# Learned estimates of DFT results for possibly hypothetical materials (not simulated directly)

With ML-r²SCAN+rVV10, we obtain for amorphous Ga–Li–Zr–O (24.5 at.% Ga, 9.7 at.% Li, 8 at.% Zr and 57.7 at.% O) (remark: a learned potential made the glass) a density of 4.76 g/cm³. Calculations on amorphous Al–Ca–Si–O (18.6 at.% Al, 14.9 at.% Ca, 7.9 at.% Si and 58.6 at.% O) with ML-r²SCAN+rVV10 (remark: a learned potential made the glass) yield a density of 2.86 g/cm³. Calculations on amorphous Zr–Ta–O (18.7 at.% Zr, 12.5 at.% Ta and 68.8 at.% O) with ML-r²SCAN+rVV10 (remark: a learned potential made the glass) yield a density of 6.60 g/cm³. With ML-r²SCAN, we obtain for amorphous Fe70B24La6 (remark: a learned potential made the glass) a density of 7.04 g/cm³.